Surrogate-model predictions

Compound, Method, Remark, Interfacial work of separation [J m⁻²]
Pnma Cr3C2(001) on Pm-3m CsAu(110), ML-r2SCAN+rVV10, this method failed a lab check: work of separation, 1.26
RuAl (100) (Pm3̄m) grown on SiS₂ (010) (Ibam), ML-r2SCAN+rVV10, this method failed a lab check: work of separation, 2.92
Pnnm PtGe2(101) on Fm-3m PbSe(100), ML-r2SCAN+rVV10, this method failed a lab check: work of separation, 1.29
PaN (111) (Fm3̄m) grown on Nb₃Se₄ (112̄0) (P6₃/m), ML-r2SCAN+rVV10, -, 2.27
LiO (0001) (P6₃/mmc) grown on DyNiSb (110) (F4̄3m), ML-r2SCAN+rVV10, -, 3.14
P213 RhSi(110) on R-3m Ba3V2O8(01-12), ML-r2SCAN+rVV10, this method failed a lab check: work of separation, 1.03
Ni₃C (112̄3) (R3̄c) grown on YbHg (111) (Pm3̄m), ML-r2SCAN+rVV10, -, 2.7
Pa-3 PdAs2(110) on Fm-3m SrF2(110), ML-r2SCAN+rVV10, this method failed a lab check: work of separation, 0.4
film of TiN (001) on LiGaO₂ (100) (β-NaFeO2 type), ML-r2SCAN+rVV10, this method failed a lab check: a work of adhesion's change between two substrates, 1.69
P6/mmm MgB2(10-10) on I41md NbP(103), ML-r2SCAN+rVV10, -, 3.18
CuRhO₂ (011̄2) (R3̄m) grown on Ge₄As₂Te₇ (0001) (R3̄m), ML-r2SCAN+rVV10, -, 0.93
AuSn₄ (010) (Ccce) grown on Ni₅Ge₃ (100) (C2), ML-r2SCAN+rVV10, -, 2.46
Sr(111) on Na2O(111) (antifluorite structure), ML-r2SCAN+rVV10, this method failed a lab check: a work of adhesion's change between two substrates, 0.36
YSe (100) (Fm3̄m) grown on TaB₂ (0001) (P6/mmm), ML-r2SCAN+rVV10, -, 2.68
BN (0001) (P6₃/mmc) grown on Nd₂O₃ (0001) (P3̄m1), ML-r2SCAN+rVV10, -, 0.27
NbN (100) (Fm3̄m) grown on TiSi₂ (021) (Cmcm), ML-r2SCAN+rVV10, -, 1.72
Fm-3m La(100) on Fm-3m ZrO2(110), ML-r2SCAN+rVV10, this method failed a lab check: work of separation, 1.68
LaOF (001) (P4/nmm) grown on SrHfO₃ (010) (Pnma), ML-r2SCAN+rVV10, -, 1.98
PbSe (100) (Fm3̄m) grown on Bi₂OS₂ (001) (P4/nmm), ML-r2SCAN+rVV10, -, 0.37
Nb₃Te₄ (101̄0) (P6₃/m) grown on HgCdTe₂ (100) (P4̄m2) [zincblende (110)], ML-r2SCAN+rVV10, this method failed a lab check: work of separation, 0.78
Cmcm CrB(111) on P-3m1 SrZn2P2(10-11), ML-r2SCAN+rVV10, this method failed a lab check: work of separation, 1.7
Pnma IrSi(101) on P6/mmm ScB2(10-11), ML-r2SCAN+rVV10, -, 3.44
Ru (0001) (P6₃/mmc) grown on Co₂MnGa (100) (Fm3̄m), ML-r2SCAN+rVV10, -, 5.4
P21/c Co2Al9(001) on Fm-3m Al(100), ML-r2SCAN+rVV10, -, 3.18